Estimates from a network trained on simulations for real and hypothetical materials (not first-principles results)

SrCaMnTiO6 (#7) | ML-r2SCAN (remark: without LO-TO splitting) | highest zone-center phonon: 814 cm-1
largely disordered LuPt gate electrode on HfSiO4, with 4.5 O/nm² at the interface | ML-r2SCAN (remark: a learned potential made the glass) | unrelaxed work of separation: 2.75 J/m²
Mn (#217), dilute solid solution of aluminum | ML-r2SCAN | heat of solution from its element: -0.81 eV
interface of In0.5625Al0.25Ga0.1875As with Al0.875In0.125As, pseudomorphic on InP(001) | ML-HSE06 + spin-orbit coupling (remark: this method failed a lab check) | electron barrier from the first layer into the second: 0.49 eV
amorphous lanthanum-selenium-sulfur (37 at.% La, 37 at.% Se and 26 at.% S) | ML-r2SCAN (remark: a learned potential made the glass) | static dielectric constant: 22.7
Ba7Ca7TaSb7O6 (Pmmm) | ML-r2SCAN | mean lattice thermal conductivity with one isotope of each element at 300 K by the Boltzmann equation in r2SCAN: 2.27 W/(m K)
Sr3ZnTe4 (#65) | ML-r2SCAN and r2SCAN+rVV10 | static dielectric constant: 17.0
IrMo gate electrode on ZrO2 | ML-r2SCAN (remark: a learned potential made the glass) | unrelaxed work of separation: 2.97 J/m²
Cu2MoSe4 (#121) | ML-r2SCAN | bulk modulus: 23.3 GPa
amorphous Ta0.9Hf0.1O2.45 on Ga2AsSb | ML-r2SCAN with hybrid band edges (remark: a learned potential made the glass; this method failed a lab check) | electron barrier: 1.60 eV
HgZnO2 (20-1) surface (#15) | ML-r2SCAN | ionization potential: 5.81 eV
CaMgZnP2 (#156), temperature: 300 | ML-r2SCAN | mean lattice thermal conductivity with one isotope of each element at 300 K by the Boltzmann equation in r2SCAN: 5.1 W/(m K)
amorphous Hf24.6La7.7B2.8O64.9 | ML-r2SCAN+rVV10 (remark: a learned potential made the glass) | formation energy: -3.69 eV/atom
LaFeSi2 (Cmcm), neutral La vacancy, La-rich | ML-r2SCAN | formation energy: 4.51 eV
Mg4IrAl3 (#123) | ML-r2SCAN | predicted band gap: 0.00 eV
La2Mg9Sc6Ag3Pd6 (P4/mmm) | ML-r2SCAN | shear modulus: 26.2 GPa